Estimates, from a fitted model

# ML-estimated thermal conductivity [W/(m K)]; ML-estimated Debye temperature [K]; ML-estimated polycrystalline bulk modulus [GPa]; ML-estimated temperature of fusion [K]; ML-estimated formation energy [eV per atom]
Zr0.69Ti0.23S 9.2 420 120 2000 -1.72
GdIrSb 6.0 220 121 1900 -0.94
Rb2LiV2H7C2O13 1.05 330 28.0 760 -1.72
MnBSeO 4.59 280 53 1300 -1.24
tetragonal LaZnMnO (P4/nmm) 3.53 280 83 1400 -1.58
Mn0.9118Nb0.0582Fe0.02Mg0.005CO3 4.18 510 110 1300 -1.86
Zr6CuSb2 12.2 320 110 2000 -0.63
TlSbO0.12S1.88 0.66 150 18.5 730 -0.38
SrLi2HfI2O9 0.89 320 54 1200 -1.99
cubic Cd2Si (Fm-3m) 10.5 270 63 860 0.03
Ta4SnTe4 1.52 170 44.0 1500 -0.33
Ba0.93Hg0.07Te 1.72 160 32.5 1800 -1.90
HfNiAu 19.1 280 168 1800 -0.58
HfMgN2 11.4 570 193 2800 -1.69
NdAl8Fe4 13.7 500 116 1600 -0.38
Pr2SO6 2.78 390 111 1800 -3.01
Ti3Ni3Sb4 4.58 360 121 1500 -0.59
Cr0.8Fe0.2MnAl 9.1 520 135 1600 -0.23
Be9AlSb7 9.0 340 66 1300 -0.05
monoclinic Te3AsRh (C2/m) 1.98 200 45.0 1000 -0.27
cubic TlGe7 (Fd-3m) 4.89 270 67 750 0.06
BaZnTeO5 2.09 360 98 1600 -2.02
Ga8Pt2Se 12.0 250 95 920 -0.46
InOSbSe2 1.03 190 41.2 980 -0.80
SmSbSe2O 1.46 210 62 1300 -1.73